Estimates, from a fitted model

Table. ML-estimated forbidden gap [eV].
S₀.₆BrAg₃O₀.₄, 1.16
InGa₂Te₃, 0.79
GdEuRbS₃, 2.25
Y₃PS₃, 1.85
Ca₀.₉₆Ge₀.₀₄Se, 3.83
Ag₃As₀.₂₈Sb₀.₇₂S₃, 1.94
Zn0.99Ba0.01Fe2O4, 1.89
K₂SnBi₂S₆, 1.45